Approximate values from a learned model.

Within ML-DFT-r2SCAN, CuAsPdF8 (P-31m) is found to have a largest local spin moment inside an integration sphere of 1.2 μ_B.
Within ML-r²SCAN shifted to the HSE06 gap + SOC, Zr2MgS5 (Cmcm) is found to have a Δn at 589 nm of 0.3.